Surrogate-model predictions for real and hypothetical materials (not first-principles results):

With ML-r2SCAN, we obtain for the (010) surface of BeNb3O6 (space group Cmc21) an E_surf of 1.11 J m-2.
Calculations on the (111) surface of EuMnPO (space group Pmc21) with ML-r2SCAN yield an E_surf of 0.87 J m-2.
Calculations on the (111) surface of Sr4ScMoO8 (space group P2/m) with ML-r²SCAN+U+rVV10 yield an E_surf of 1.14 J m-2.
With ML-r2SCAN, we obtain for the As10Be2Mn11 (110) surface (space group C2/c) an E_surf of 0.85 J m-2.
With ML-r2SCAN, we obtain for the MoO3 (10-14) surface (space group R3c) an E_surf of 0.55 J m-2.
With ML-r2SCAN, we obtain for the Cu3MoZr2 (10-12) surface (space group P63/mmc) an E_surf of 1.98 J m-2.
With ML-r2SCAN, we obtain for the (310) surface of Zn2MoO4 (space group C2/c) an E_surf of 0.55 J m-2.
Calculations on the AgLiO6Ta2 (001) surface (space group C2/m) with ML-r2SCAN yield an E_surf of 0.56 J m-2.